# Estimates from a network trained on simulations for materials that may not exist

| Formula | Symmetry | System | Method | Barrier height for migration [eV] |
|---|---|---|---|---|
| ZnAl2SnAs4 | P-1 | Sn migration by the vacancy mechanism, charge: 3, path: the easiest | ML-HSE06 on a learned potential's paths | 1.59 |
| calcium sulfide (CaS) | Fm-3m | Ca vacancy (Vac_Ca) diffusion, ion charge: 2, path: the easiest | ML-r2SCAN+rVV10 on a learned potential's paths | 1.93 |
| Ba1 O1 Se2 Sn1 | P212121 | Ba vacancy (Vac_Ba) diffusion, ion charge: 2, path: the easiest | ML-HSE06 on a learned potential's paths | 0.87 |
| Cs2 O4 Te1 | I4/mmm | diffusion of interstitial Cs, ion charge: 1, path: the easiest | ML-r2SCAN on a learned potential's paths | 0.18 |
| ordered Ga0.25Al0.75P | P-43m | Al vacancy (Vac_Al) diffusion, ion charge: 3, path: the easiest | ML-r2SCAN on a learned potential's paths | 1.82 |
| As4 La6 Ni3 Pt13 Sn2 | P-3m1 | La vacancy (Vac_La) diffusion, path: the easiest | ML-r2SCAN on a learned potential's paths | 2.35 |
| manganese titanium vanadium oxide (MnTiVO4) | Cc | vanadium vacancy (Va_V) diffusion, ion charge: 2, path: the easiest | ML-r2SCAN on a learned potential's paths | 1.41 |
| O8 S1 Zr3 | P21/c | O vacancy (Vac_O) diffusion, ion charge: -2, path: the easiest | ML-HSE06 on a learned potential's paths | 0.69 |
| hafnium magnesium zinc nitride (Hf2Mg4ZnN6) | Cmcm | diffusion of interstitial Zn, ion charge: 2, path: the easiest | ML-HSE06 on a learned potential's paths | 0.66 |
| Ag2 Cd1 S2 Si1 Te2 | C2 | Ag vacancy (Vac_Ag) diffusion, ion charge: 1, path: the easiest | ML-HSE06 on a learned potential's paths | 0.39 |
| NdAlBi2 intermetallic | P6/mmm | Al vacancy (Vac_Al) diffusion, path: the easiest | ML-r2SCAN on a learned potential's paths | 0.91 |
| magnesium gallium nitride (Mg3GaN3) | P63/mmc | Mg vacancy (Vac_Mg) diffusion, ion charge: 2, path: the easiest | ML-HSE06 on a learned potential's paths | 1.07 |
| CaMnHf2Se6 | C2/c | Hf migration by the interstitial mechanism, charge: 1, path: the easiest | ML-r2SCAN on a learned potential's paths | 1.51 |
| CoNi3 intermetallic | Fm-3m | diffusion of interstitial Ni, path: the easiest | ML-r2SCAN on a learned potential's paths | 0.25 |
| AlAs | F-43m | As migration by the vacancy mechanism, charge: 3, path: the easiest | ML-HSE06 on a learned potential's paths | 2.14 |
| lanthanum zirconium titanium nitride (LaZr2Ti2N5) | P-62m | N vacancy (Vac_N) diffusion, path: the easiest | ML-r2SCAN on a learned potential's paths | 2.57 |
| scandium titanium nitride (ScTi3N4) | Pm-3m | N vacancy (Vac_N) diffusion, path: the easiest | ML-r2SCAN on a learned potential's paths | 3.41 |
| B1 S3 Sc1 | R-3 | Sc vacancy (Vac_Sc) diffusion, ion charge: 1, path: the easiest | ML-HSE06 on a learned potential's paths | 1.25 |
| sodium scandium chromium telluride (Na8Sc3CrTe8) | R3 | diffusion of interstitial Cr, ion charge: 1, path: the easiest | ML-HSE06 on a learned potential's paths | 0.91 |
| lanthanum scandium oxide (LaScO3) | P63cm | La vacancy (Vac_La) diffusion, ion charge: 3, path: the easiest | ML-HSE06 on a learned potential's paths | 2.42 |
| wurtzite NiO | - | Ni vacancy (Vac_Ni) diffusion, ion charge: 2, path: the easiest | ML-r2SCAN on a learned potential's paths | 0.88 |
| zirconium silicide (ZrSi3) | I4/mmm | Si vacancy (Vac_Si) diffusion, path: the easiest | ML-r2SCAN on a learned potential's paths | 0.43 |
| BaC6O3SbH2Cl2 | P-1 | Ba vacancy (Vac_Ba) diffusion, ion charge: 1, path: the easiest | ML-r2SCAN+rVV10 on a learned potential's paths | 1.36 |
| V4CNS2 | P-3m1 | V migration by the vacancy mechanism, path: the easiest | ML-r2SCAN on a learned potential's paths | 2.49 |
| SrSnO3 | Imma | Sr migration by the vacancy mechanism, charge: 2, path: the easiest | ML-r2SCAN on a learned potential's paths | 3.51 |
| magnesium selenide (MgSe) | F-43m | diffusion of interstitial Mg, ion charge: 2, path: the easiest | ML-HSE06 on a learned potential's paths | 0.90 |
| Ca2Al5F19 | P-1 | Ca migration by the vacancy mechanism, charge: 2, path: the easiest | ML-r2SCAN on a learned potential's paths | 1.89 |
| lithium magnesium tin phosphide (Li2Mg3SnP4) | I-42m | Li vacancy (Vac_Li) diffusion, ion charge: 2, path: the easiest | ML-r2SCAN+rVV10 on a learned potential's paths | 0.80 |
| CaLa2Ag4 | Immm | Ag migration by the interstitial mechanism, path: the easiest | ML-r2SCAN on a learned potential's paths | 0.25 |
| gold tin carbide (Au3SnC) | Pm-3m | C vacancy (Vac_C) diffusion, path: the easiest | ML-r2SCAN on a learned potential's paths | 1.64 |
| calcium zirconium titanium oxide (Ca2ZrTiO6) | Fm-3m | diffusion of interstitial Ca, ion charge: 2, path: the easiest | ML-HSE06 on a learned potential's paths | 0.65 |
| scandium aluminum molybdenum oxide (Sc2AlMoO6) | R3 | Mo vacancy (Vac_Mo) diffusion, ion charge: 2, path: the easiest | ML-r2SCAN+U on a learned potential's paths | 2.52 |